Output of a DFT surrogate for materials that may not exist.

| formula | space group | case | functional | remark | result |
|---|---|---|---|---|---|
| Bi₃Y₅(101̄0) surface | P6₃/mcm, #193 | - | ML-r²SCAN | - | work function Φ 3.67 eV |
| IrO₂ | P3₁21, #152 | Ir self-interstitial (Irᵢ), at the chemical potential limit most favorable to the defect | ML-r²SCAN with HSE06 band edges | further charges may be stable | formation energy ΔE_f with the Fermi level at the center of the bandgap 4.10 eV |
| LaBiTe2O4 | P-62m | (11-21) surface | ML-r²SCAN+rVV10 | - | surface energy σ 0.55 J m-2 |
| BaLa3SbTe3 | P63mc | (21-30) surface | ML-r²SCAN+rVV10 | - | work function Φ 2.87 eV |